Estimates, from a fitted model

Columns: ML-estimated Young's modulus [gigapascals]; ML-estimated bulk modulus B [gigapascals]; ML-estimated melting point [K]; ML-estimated enthalpy of formation [eV/atom]
ZrV1.75Te0.25 130 128 1854 -0.25
GaB4N9H5 46.9 28.3 637 -0.46
Cu5Ge 134 132 1086 -0.03